Calculated results with some random noise added

The H_i defect and the Hf monovacancy side by side in polar orthorhombic HfO2 was studied in approximate HSE06 (remark: the host may rearrange around v_Hf–H_i(+2); a lower state of v_Hf–H_i(+2) may be missing; the host may rearrange around v_Hf–H_i(+1)), where its location of ε(+2/+1) above the valence band edge equals 0.88 eV.
Within approximate HSE06, Cl on O's site next to Y on Al's site in α-Al2O3 (remark: the host may rearrange around Cl_O–Y_Al(-1); the host may rearrange around Cl_O(-1)) is found to have a binding energy associated with Cl_O(-1) + Y_Al(0) → Cl_O–Y_Al(-1) of 0.13 eV.